Approximate values from a learned model

lead(111) deposited on hafnium germanate (001) by ML-r²SCAN+rVV10 (remark: this method failed a lab check) => reversible work per unit area to separate the interface into two free surfaces 0.37 J/m^2
ZnAuGaS<sub>3</sub> in Cm by ML-HSE06 hybrid DFT => predicted electronic band gap 1.16 eV